Ga0.625In0.375Sb/Al0.1875In0.8125As heterojunction, strained to In0.75Al0.25As (001)
functional: ML-HSE06+SOC
remark: this method failed a lab check
conduction band offset of In0.8125Al0.1875As with respect to In0.375Ga0.625Sb: -0.60 eV

ZnSe0.125S0.875/zinc sulfide heterojunction, strained to GaP (001)
functional: ML-HSE06+SOC
remark: this method failed a lab check
conduction band offset of ZnS with respect to ZnS0.875Se0.125: 0.04 eV

ZnS0.25Se0.5Te0.25/In0.25Al0.0625Ga0.6875As heterojunction, strained to InP (001)
functional: ML-HSE06+SOC
remark: this method failed a lab check
conduction band offset of In0.25Al0.0625Ga0.6875As with respect to ZnS0.25Se0.5Te0.25: -0.51 eV

GaSb0.9375P0.0625/Ga0.3125In0.6875P heterojunction, strained to GaSb (110)
functional: ML-HSE06+SOC
remark: this method failed a lab check
conduction band offset of In0.6875Ga0.3125P with respect to GaP0.0625Sb0.9375: -0.63 eV

ZnO/InN on AlN(0001)
functional: ML-HSE06+SOC
remark: this method failed a lab check
conduction band offset of InN with respect to ZnO: -1.02 eV

In0.875Ga0.125As0.8125P0.1875/InAs0.375P0.625 on GaSb(001)
functional: ML-HSE06+SOC
remark: this method failed a lab check
conduction band offset of InAs0.375P0.625 with respect to In0.875Ga0.125As0.8125P0.1875: 0.21 eV

cadmium selenide/Mg0.5625Zn0.4375Te heterojunction, strained to Zn0.125Cd0.875Te (001)
functional: ML-HSE06+SOC
remark: this method failed a lab check
conduction band offset of Zn0.4375Mg0.5625Te with respect to CdSe: 1.39 eV

Ge0.03125Si0.96875/In0.5Al0.5As0.125P0.875 heterojunction, strained to Zn0.4375Mg0.5625S (110)
functional: ML-HSE06+SOC
remark: this method failed a lab check
conduction band offset of In0.5Al0.5As0.125P0.875 with respect to Si0.96875Ge0.03125: 0.17 eV

In0.4375Ga0.5625P/ZnSe0.6875Te0.3125 on AlAs0.875Sb0.125(001)
functional: ML-HSE06+SOC
remark: this method failed a lab check
conduction band offset of ZnSe0.6875Te0.3125 with respect to In0.4375Ga0.5625P: 0.09 eV

Al0.1875In0.8125As/In0.375Al0.625As0.9375Sb0.0625 heterojunction, strained to GaSb (110)
functional: ML-HSE06+SOC
remark: this method failed a lab check
conduction band offset of In0.375Al0.625As0.9375Sb0.0625 with respect to In0.8125Al0.1875As: 0.36 eV

Ga0.5Al0.5N/Al0.8125In0.1875N heterojunction, strained to Al0.1875Ga0.8125N (0001)
functional: ML-HSE06+SOC
remark: this method failed a lab check
conduction band offset of In0.1875Al0.8125N with respect to Al0.5Ga0.5N: -0.30 eV

AlSb0.1875As0.8125/Hg0.125Zn0.25Cd0.3125Mg0.3125Se heterojunction, strained to InP (001)
functional: ML-HSE06+SOC
remark: this method failed a lab check
conduction band offset of Hg0.125Zn0.25Cd0.3125Mg0.3125Se with respect to AlAs0.8125Sb0.1875: -0.59 eV

AlAs0.625Sb0.375/In0.25Al0.3125Ga0.4375As on Al0.75Ga0.25As(001)
functional: ML-HSE06+SOC
remark: this method failed a lab check
conduction band offset of In0.25Al0.3125Ga0.4375As with respect to AlAs0.625Sb0.375: 0.01 eV

InP/In0.3125Al0.6875As0.9375P0.0625 on InP(110)
functional: ML-HSE06+SOC
remark: this method failed a lab check
conduction band offset of In0.3125Al0.6875As0.9375P0.0625 with respect to InP: 0.42 eV

Ge0.875Si0.125/AlP0.375As0.625 heterojunction, strained to GaAs (001)
functional: ML-HSE06+SOC
remark: this method failed a lab check
conduction band offset of AlAs0.625P0.375 with respect to Si0.125Ge0.875: -0.22 eV

Al0.6875Ga0.3125As0.5P0.5/In0.5Al0.5As0.625P0.375 on GaAs(110)
functional: ML-HSE06+SOC
remark: this method failed a lab check
conduction band offset of In0.5Al0.5As0.625P0.375 with respect to Al0.6875Ga0.3125As0.5P0.5: -0.03 eV

In0.25Ga0.75As/Si0.5625Ge0.34375Sn0.09375 on Si0.78125Ge0.21875(001)
functional: ML-HSE06+SOC
remark: this method failed a lab check
conduction band offset of Si0.5625Ge0.34375Sn0.09375 with respect to In0.25Ga0.75As: -0.03 eV

Ga0.3125Al0.6875As/Ga0.875Al0.125As heterojunction, strained to InP (001)
functional: ML-HSE06+SOC
remark: this method failed a lab check
conduction band offset of Al0.125Ga0.875As with respect to Al0.6875Ga0.3125As: -0.39 eV

In0.125Al0.6875Ga0.1875N/In0.1875Al0.5Ga0.3125N heterojunction, strained to GaN (0001)
functional: ML-HSE06+SOC
remark: this method failed a lab check
conduction band offset of In0.1875Al0.5Ga0.3125N with respect to In0.125Al0.6875Ga0.1875N: -0.39 eV

Ga0.5625Al0.4375As/Al0.875In0.125As heterojunction, strained to Zn0.125Mg0.875Se (110)
functional: ML-HSE06+SOC
remark: this method failed a lab check
conduction band offset of In0.125Al0.875As with respect to Al0.4375Ga0.5625As: 0.26 eV

Mg0.4375Cd0.5625Te/cadmium telluride heterojunction, strained to InAs0.5Sb0.5 (001)
functional: ML-HSE06+SOC
remark: this method failed a lab check
conduction band offset of CdTe with respect to Cd0.5625Mg0.4375Te: -0.40 eV

In0.1875Al0.3125Ga0.5As/aluminum phosphide heterojunction, strained to Al0.4375Ga0.5625P (001)
functional: ML-HSE06+SOC
remark: this method failed a lab check
conduction band offset of AlP with respect to In0.1875Al0.3125Ga0.5As: -0.41 eV

Ge0.875Si0.125/Ge0.96875Si0.03125 heterojunction, strained to Si (001)
functional: ML-HSE06+SOC
remark: this method failed a lab check
conduction band offset of Si0.03125Ge0.96875 with respect to Si0.125Ge0.875: 0.05 eV

gallium arsenide/Al0.375Ga0.625As0.9375P0.0625 heterojunction, strained to AlAs0.25Sb0.75 (001)
functional: ML-HSE06+SOC
remark: this method failed a lab check
conduction band offset of Al0.375Ga0.625As0.9375P0.0625 with respect to GaAs: 0.38 eV

In0.375Ga0.625As0.1875Sb0.8125/indium arsenide heterojunction, strained to GaSb (001)
functional: ML-HSE06+SOC
remark: this method failed a lab check
conduction band offset of InAs with respect to In0.375Ga0.625As0.1875Sb0.8125: -0.58 eV

In0.125Al0.875As0.3125P0.6875/In0.0625Al0.125Ga0.8125P on In0.3125Al0.6875As(110)
functional: ML-HSE06+SOC
remark: this method failed a lab check
conduction band offset of In0.0625Al0.125Ga0.8125P with respect to In0.125Al0.875As0.3125P0.6875: -0.07 eV

In0.125Al0.875N/Al0.0625Ga0.9375N on AlN(0001)
functional: ML-HSE06+SOC
remark: this method failed a lab check
conduction band offset of Al0.0625Ga0.9375N with respect to In0.125Al0.875N: -0.50 eV

CdSe0.1875Te0.8125/MgS0.0625Te0.9375 on InSb(110)
functional: ML-HSE06+SOC
remark: this method failed a lab check
conduction band offset of MgS0.0625Te0.9375 with respect to CdSe0.1875Te0.8125: 1.06 eV

Ga0.125In0.875As/cadmium sulfide heterojunction, strained to GaSb (001)
functional: ML-HSE06+SOC
remark: this method failed a lab check
conduction band offset of CdS with respect to In0.875Ga0.125As: 0.41 eV

Zn0.75Mg0.25O/Ga0.125Al0.875N heterojunction, strained to In0.1875Al0.8125N (0001)
functional: ML-HSE06+SOC
remark: this method failed a lab check
conduction band offset of Al0.875Ga0.125N with respect to Mg0.25Zn0.75O: 1.15 eV

In0.25Ga0.75As0.0625Sb0.9375/MgTe0.5625S0.4375 heterojunction, strained to GaAs (110)
functional: ML-HSE06+SOC
remark: this method failed a lab check
conduction band offset of MgS0.4375Te0.5625 with respect to In0.25Ga0.75As0.0625Sb0.9375: 0.42 eV

In0.1875Al0.6875Ga0.125N/Al0.625In0.375N heterojunction, strained to GaN (0001)
functional: ML-HSE06+SOC
remark: this method failed a lab check
conduction band offset of In0.375Al0.625N with respect to In0.1875Al0.6875Ga0.125N: -0.63 eV